1. cubic YBi3 (Pm-3m): ML-DFT (r2SCAN) ρ(300 K) 39.1 μΩ·cm
2. rhombohedral Y8HfW6 (R-3): ML-DFT (r2SCAN) ρ(300 K) 142 μΩ·cm
3. hexagonal W3OsC4 (P-6m2): ML-DFT-PBEsol ρ(300 K) 11.1 μΩ·cm
4. orthorhombic Zr11Ga6Ge5 (Pmmm): ML-DFT (r2SCAN) ρ(300 K) 67 μΩ·cm
5. Nb3Ir5 (Amm2): ML-PBEsol with spin–orbit coupling ρ(300 K) 44.1 μΩ·cm
6. orthorhombic Pd5Cu2In (Cmmm): ML-DFT (r2SCAN) ρ(300 K) 5.8 μΩ·cm
7. trigonal Mg7Sn2Ru12Au (P-3m1): ML-DFT (r2SCAN) ρ(300 K) 30.8 μΩ·cm
8. cubic ScSb (scandium antimonide) (P213): ML-PBEsol with spin–orbit coupling ρ(300 K) 37.4 μΩ·cm